ML-r2SCAN gives tetragonal ZnMgS2 [I-42d] (temperature: 300) an isotropic average of the lattice thermal conductivity tensor at 300 K without isotopic disorder (phonon Boltzmann equation, r2SCAN meta-GGA) of 16.1 W/m·K. ML-r2SCAN predicts that monoclinic TiGaLiSiO6 [Cm] (for T = 300 K) has an isotope-pure lattice thermal conductivity (LTC) of 6.2 W/m·K. ML-r2SCAN gives monoclinic LiMgYSrO6 [Pc] (for T = 300 K) an isotope-pure lattice thermal conductivity (LTC) of 2.90 W/m·K. ML-r²SCAN+rVV10 predicts that RaGeS3 [P21/c] (at 300 K) has an isotope-pure lattice thermal conductivity (LTC) of 0.70 W/m·K. ML-r²SCAN+U gives tetragonal BaMn2VO8As [I-42d] (for T = 300 K) an isotope-pure lattice thermal conductivity (LTC) of 1.68 W/m·K. ML-r²SCAN+rVV10 gives Rb2MnSnTe4 [I-42m] (at 300 K) an isotope-pure lattice thermal conductivity (LTC) of 0.90 W/m·K. ML-r2SCAN gives orthorhombic Sn2Pb4Sb2O13 [C2221] (temperature: 300) an isotropic average of the lattice thermal conductivity tensor at 300 K without isotopic disorder (phonon Boltzmann equation, r2SCAN meta-GGA) of 1.07 W/m·K. ML-r²SCAN+rVV10 predicts that monoclinic BeAg2SiSe4 [Pc] (for T = 300 K) has an isotope-pure lattice thermal conductivity (LTC) of 0.64 W/m·K. ML-r2SCAN predicts that rhombohedral CaCdC2O6 [R-3] has an isotropic average of the lattice thermal conductivity tensor at 300 K without isotopic disorder (phonon Boltzmann equation, r2SCAN meta-GGA) of 3.7 W/m·K. ML-r²SCAN+rVV10 predicts that monoclinic CoCuBr4 [P2/m] has an isotropic average of the lattice thermal conductivity tensor at 300 K without isotopic disorder (phonon Boltzmann equation, r2SCAN meta-GGA) of 2.24 W/m·K. ML-r²SCAN+U predicts that YBi2SbO6 [P2/c] (at 300 K) has an isotope-pure lattice thermal conductivity (LTC) of 2.03 W/m·K. ML-r²SCAN+rVV10 predicts that monoclinic SnCa2Na4P4 [Cc] (for T = 300 K) has an isotope-pure lattice thermal conductivity (LTC) of 1.22 W/m·K. ML-r²SCAN+rVV10 predicts that Ba2Hf3S8 [C2/m] (at 300 K) has an isotope-pure lattice thermal conductivity (LTC) of 2.64 W/m·K. ML-r²SCAN+U predicts that tetragonal Pb5Mo3In5Ta2O30 [P42nm] (for T = 300 K) has an isotope-pure lattice thermal conductivity (LTC) of 4.4 W/m·K. ML-r²SCAN+rVV10 gives trigonal ScLiSe2 [P-3m1] (for T = 300 K) an isotope-pure lattice thermal conductivity (LTC) of 4.7 W/m·K. ML-r2SCAN predicts that Na2SrV2O7 [P-1] (at 300 K) has an isotope-pure lattice thermal conductivity (LTC) of 1.20 W/m·K. ML-r2SCAN gives cubic CoZrSb [F-43m] (for T = 300 K) an isotope-pure lattice thermal conductivity (LTC) of 25.4 W/m·K. ML-r2SCAN gives monoclinic Y3B3Te2O13 [Pc] (temperature: 300) an isotropic average of the lattice thermal conductivity tensor at 300 K without isotopic disorder (phonon Boltzmann equation, r2SCAN meta-GGA) of 2.56 W/m·K. ML-r2SCAN predicts that KZn4(BO3)3 [P2/c] (at 300 K) has an isotope-pure lattice thermal conductivity (LTC) of 1.37 W/m·K. ML-r²SCAN+rVV10 gives triclinic Lu4Rb3CsGe4S12 [P-1] an isotropic average of the lattice thermal conductivity tensor at 300 K without isotopic disorder (phonon Boltzmann equation, r2SCAN meta-GGA) of 0.96 W/m·K. ML-r2SCAN gives monoclinic WZnSr2O6 (for T = 300 K) an isotope-pure lattice thermal conductivity (LTC) of 2.55 W/m·K. ML-r²SCAN+rVV10 gives rhombohedral KAsSe2 [R3] (for T = 300 K) an isotope-pure lattice thermal conductivity (LTC) of 0.51 W/m·K. ML-r2SCAN gives tetragonal CaCs2H4 [I4/mmm] (for T = 300 K) an isotope-pure lattice thermal conductivity (LTC) of 3.21 W/m·K. ML-r²SCAN+rVV10 predicts that trigonal CdSe [P3221] has an isotropic average of the lattice thermal conductivity tensor at 300 K without isotopic disorder (phonon Boltzmann equation, r2SCAN meta-GGA) of 0.76 W/m·K. ML-r²SCAN+rVV10 predicts that rhombohedral Hg4SrSe8 [R-3m] (for T = 300 K) has an isotope-pure lattice thermal conductivity (LTC) of 0.58 W/m·K. ML-r2SCAN gives Rb3PaO4 [Cmmm] (temperature: 300) an isotropic average of the lattice thermal conductivity tensor at 300 K without isotopic disorder (phonon Boltzmann equation, r2SCAN meta-GGA) of 2.17 W/m·K. ML-r2SCAN gives hexagonal HfCu2O3 [P63/mcm] (for T = 300 K) an isotope-pure lattice thermal conductivity (LTC) of 6.6 W/m·K. ML-r2SCAN predicts that orthorhombic In2GeO4F2 [Pnma] has an isotropic average of the lattice thermal conductivity tensor at 300 K without isotopic disorder (phonon Boltzmann equation, r2SCAN meta-GGA) of 7.0 W/m·K. ML-r2SCAN gives Li4AlAg4B7Se16 [Cmc21] (temperature: 300) an isotropic average of the lattice thermal conductivity tensor at 300 K without isotopic disorder (phonon Boltzmann equation, r2SCAN meta-GGA) of 0.81 W/m·K. ML-r2SCAN gives ZnGa2GeN4 [I-42m] (at 300 K) an isotope-pure lattice thermal conductivity (LTC) of 102 W/m·K. ML-r2SCAN predicts that monoclinic PdNa2Cl2O7 [C2/c] (for T = 300 K) has an isotope-pure lattice thermal conductivity (LTC) of 1.34 W/m·K. ML-r²SCAN+U gives orthorhombic PdCuMgO4 [Imma] (for T = 300 K) an isotope-pure lattice thermal conductivity (LTC) of 29.9 W/m·K.